Surrogate-model predictions

At the surrogate HSE06 level, a K_i interstitial beside O replacing a Se atom in bulk 2H-WSe2 shows an energy gain upon O_Se(0) + K_i(+1) → O_Se–K_i(+1) of 0.11 eV. According to ML-r2SCAN, vacancy-assisted S on O sites (with V_O) with charge -2 in tetragonal ZrO2 has an activation energy for migration of 2.93 eV. According to estimated r2SCAN, migration of interstitial Hf in LaAlO3 (R-3c) (rhombohedral, charge +4) has a long-range migration barrier of 2.99 eV. At the surrogate HSE06 level, Sc on Ti's site next to interstitial Co in rutile TiO2 shows a fixed-charge binding energy (q = +1) of 0.23 eV. According to ML-HSE06, Na at an Al site next to interstitial Be in zinc-blende AlAs (F-43m) has a binding energy (positive if they attract) (Na_Al(-1) + Be_i(+2) → Na_Al–Be_i(+1)) of 1.62 eV. According to ML-predicted HSE06, the Ca_Si substitutional defect adjacent to one Ge atom in place of a host Si atom in low quartz (SiO2) (remark: shallow levels aren't counted) has a +2/+1 transition level relative to the CBM (downward) of 7.66 eV. At the estimated HSE06 level, the nearest-neighbour configuration of one I atom in place of a host O atom and substitutional Y on the Hf site in monoclinic HfO2 (P21/c) shows a binding energy with the Fermi level at mid-gap of 0.57 eV. According to ML-HSE06, the first-neighbour pair formed by Sn on the Ga sublattice and an interstitial Cr atom in zinc-blende GaAs (remark: shallow levels aren't counted) has a ε(+2/+1) measured down from the conduction band edge of 0.74 eV. According to surrogate HSE06, the Li_Zr substitutional defect immediately neighbouring the Cl interstitial in zircon, ZrSiO4 (remark: shallow levels aren't counted) has a E_C − ε(+1/0) of 5.9 eV. At the surrogate HSE06 level, a nearest-neighbor pair of a C atom at an interstitial site and a B atom occupying a Si site in β-Si3N4 (remark: shallow levels aren't counted) shows a location of ε(-1/-2) above the valence band edge of 4.68 eV. At the ML-HSE06 level, As replacing a Ge atom next to Mg substituting for Ge in rutile GeO2 shows a defect-pair binding energy for As_Ge(+1) + Mg_Ge(-1) → As_Ge–Mg_Ge(0) of 0.78 eV. At the ML-estimated HSE06 level, the 1NN complex of the Co-on-Si substitution with Ge at a site normally held by Si in 4H-SiC (remark: shallow levels aren't counted) shows a transition level above valence band (-1/-2) of 2.03 eV. At the ML-predicted HSE06 level, a vacancy left by a missing Zn atom in the first coordination shell of Y substituting for Zn in zinc-blende ZnSe shows a neutral-state association energy of 2.49 eV. According to estimated r2SCAN, O-site C with an adjacent O vacancy, q = 0 in Sc2O3 (Ia-3) (bixbyite) has a long-range migration barrier of 2.06 eV. At the ML-estimated HSE06 level, the Mg_Al-Mg_Al pair in alpha-Al2O3 (R-3c) shows a binding energy (positive if they attract) (Mg_Al(0) + Mg_Al(0) → Mg_Al–Mg_Al(0)) of 0.46 eV. According to surrogate HSE06, F at an interstitial site directly beside substitutional Cu on the Mo site in molybdenite (MoS2) (P63/mmc) (remark: shallow levels aren't counted) has a -2/-3 thermodynamic level (from VBM) of 1.24 eV.